Ti4NbCo5 (R-3m), (0001) surface | ML-r²SCAN | vacuum work function 3.56 eV
NiPtTe4 (100) (P2/m, monoclinic) | ML-r²SCAN+rVV10 | vacuum work function 4.90 eV
Ca2AlGe3 (101) (Pnma, orthorhombic) | ML-r²SCAN | vacuum work function 3.15 eV
Si9Zn (0001) (R-3m, rhombohedral) | ML-r²SCAN | vacuum work function 4.41 eV
Ca2PdPt (100) (P4/mmm, tetragonal) | ML-r²SCAN | vacuum work function 3.31 eV
Ni6GeSb (001) (Pmm2, orthorhombic) | ML-r²SCAN | vacuum work function 4.67 eV
Sr4PtN (11-1) (C2/c, monoclinic) | ML-r²SCAN | vacuum work function 2.56 eV
Hf3Zn2N (110) (P4132, cubic) | ML-r²SCAN | vacuum work function 3.82 eV
Cs3Ca2Cu35 (010) (Aea2, orthorhombic) | ML-r²SCAN | vacuum work function 2.02 eV
TiV2Mn2 (100) (I4/mmm, tetragonal) | ML-r²SCAN | vacuum work function 3.64 eV
Sc3SbO (310) (Pm-3m, cubic) | ML-r²SCAN+rVV10 | vacuum work function 3.28 eV
Zr3InC (011) (Cmcm, orthorhombic) | ML-r²SCAN | vacuum work function 3.59 eV